monoclinic ScHf₄N (C2/c) / ML-r²SCAN / estimated bandgap energy 0.00 eV
monoclinic Ag₄MnSb₂Te₆ (P2₁/c), (001) face, from the bulk band edges / ML-HSE / ionization potential 5.10 eV
orthorhombic AcSb₃O₉ (Cmcm), Oᵢ / ML-HSE (remark: further charges may be stable) / (1+/0) charge transition level above the VBM 1.56 eV
orthorhombic W₂Sn (Fddd), (101) face / ML-r²SCAN / vacuum work function 4.46 eV
orthorhombic Sc₂AuGa₃ (Pmm2), (015) face / ML-RPBE / RPBE ΔE_ads(*Cl) -1.85 eV
monoclinic CsVF₄·2H₂O (C2/c), (10-1) face, from the bulk band edges / ML-r²SCAN+U / ionization potential 4.73 eV
Bi(01-12) contact to 1L-antimonene / ML-r²SCAN+rVV10 / ideal work of separation (unrelaxed) 0.34 J/m²
glassy Ge₀.₅₁Te₀.₄₉ / ML-r²SCAN with HSE06's shift (remark: a learned potential made the glass; this method failed a lab check) / estimated optical band gap Eg from the Tauc plot 0.34 eV